Estimated by a model fitted to DFT

Compound  Symmetry  System  Theory  Result
Si2N2O  Cmc21  Zn on Si's site next to interstitial F  ML-predicted hybrid DFT (HSE06)  Eb (EF at midgap, isolated defects minus complex) -0.95 eV
CdTe  -  substitutional Li on the Cd site next to a Cd monovacancy  ML-estimated hybrid DFT (HSE06)  Eb (EF at the CBM, isolated defects minus complex) -0.62 eV